Surrogate-model predictions

orthorhombic BaAg<sub>2</sub>(011) with a rhombohedral PdCoO<sub>2</sub>(01-12) overlayer by ML-predicted r²SCAN+rVV10 -> work of separation W<sub>sep</sub> 1.61 J m⁻²
orthorhombic BaI<sub>2</sub>(001) with a cubic HgF<sub>2</sub>(111) overlayer by ML-predicted r²SCAN+rVV10 -> work of separation W<sub>sep</sub> 0.84 J m⁻²
hexagonal NbB<sub>2</sub>(10-11) with a Mn5Si3-type Ti<sub>5</sub>Si<sub>3</sub>(10-10) overlayer by ML-predicted r²SCAN+rVV10 -> work of separation W<sub>sep</sub> 4.17 J m⁻²
CuPd(110) on C(110) (diamond structure) by ML-predicted r²SCAN+rVV10 (remark: this method failed its lab check) -> work of separation W<sub>sep</sub> 3.57 J m⁻²
interface between Re(0001) and VSi<sub>2</sub>(11−21) by ML-predicted r²SCAN+rVV10 (remark: this method has passed no lab check, and failed one on pairs that react) -> work of separation W<sub>sep</sub> 4.52 J m⁻²
InSe(0001) (P6<sub>3</sub>/mmc) with a hexagonal YSF(0001) overlayer by ML-predicted r²SCAN+rVV10 -> work of separation W<sub>sep</sub> 0.3 J m⁻²
orthorhombic Sr<sub>2</sub>PdO<sub>3</sub>(001) with a B2 TlCl(110) overlayer by ML-predicted r²SCAN+rVV10 -> work of separation W<sub>sep</sub> 0.52 J m⁻²
orthorhombic LaInO<sub>3</sub>(100) with a hexagonal Al<sub>5</sub>C<sub>3</sub>N(0001) overlayer by ML-predicted r²SCAN+rVV10 -> work of separation W<sub>sep</sub> 1.35 J m⁻²
cubic LaN(100) with a tetragonal Pd<sub>4</sub>Se(001) overlayer by ML-predicted r²SCAN+rVV10 (remark: this method failed a lab check: work of separation) -> work of separation W<sub>sep</sub> 2.89 J m⁻²
I4/mmm In(001) on R-3m PdCoO2(0001) by ML-predicted r²SCAN+rVV10 -> work of separation W<sub>sep</sub> 3.62 J m⁻²
tetragonal Nb<sub>5</sub>Se<sub>4</sub>(100) with a hexagonal Be(10-10) overlayer by ML-predicted r²SCAN+rVV10 -> work of separation W<sub>sep</sub> 0.97 J m⁻²
cubic MgPd(110) with a hexagonal MgB<sub>2</sub>(10-11) overlayer by ML-predicted r²SCAN+rVV10 -> work of separation W<sub>sep</sub> 2.45 J m⁻²
interface between W(110) and ε-TaN-type TaN(10−11) by ML-predicted r²SCAN+rVV10 (remark: this method has passed no lab check, and failed one on pairs that react) -> work of separation W<sub>sep</sub> 4.29 J m⁻²
cubic GaSb(100) with a rutile-type RuO<sub>2</sub>(110) overlayer by ML-predicted r²SCAN+rVV10 (remark: this method failed a lab check: work of separation) -> work of separation W<sub>sep</sub> 1.69 J m⁻²
tetragonal SnO<sub>2</sub>(110) with a hexagonal Zr<sub>5</sub>Si<sub>3</sub>(10-10) overlayer by ML-predicted r²SCAN+rVV10 (remark: this method failed a lab check: work of separation) -> work of separation W<sub>sep</sub> 3.31 J m⁻²
tetragonal Sr<sub>2</sub>ZnN<sub>2</sub>(001) with a tetragonal Pd<sub>4</sub>Se(100) overlayer by ML-predicted r²SCAN+rVV10 (remark: this method failed a lab check: work of separation) -> work of separation W<sub>sep</sub> 1.97 J m⁻²